Neural-network predictions for possibly hypothetical materials.

formula  space group  case  theory  remark  result
Zr2Ta3Si5  Ibam  -  ML-r2SCAN, from the Fermi surface  -  average plasma frequency ωp 3.0 eV
monolayer Sb2Te3 on NiSi2(111)  -  -  ML-r2SCAN+rVV10  -  work per unit area to rigidly separate the interface 0.6 J/m^2
LiBiS2  Fd-3m, No. 227  Li(S)  ML-r2SCAN with HSE06 band edges  further charges may be stable  (0/-1) acceptor level above the valence band 1.7 eV
AgO3  Imm2, No. 44  -  ML-r2SCAN+U, with HSE06's ε∞  -  εs 8
palladium(001) deposited on scandium oxide (110)  -  -  ML-r2SCAN+rVV10 with HSE06 band edges  -  ΦBn 2.9 eV
Mg3Ti2Zn6Ru  R3m  -  ML-r2SCAN  -  plasma frequency 2.6 eV
amorphous Ge85Ti8Hf4As3 oxide  -  -  ML-r2SCAN+rVV10  a learned potential made the glass  energy of formation -1.9 eV atom⁻¹
LaY3In4N8  P6322, No. 182  -  ML-r2SCAN+rVV10  -  bulk modulus 142 GPa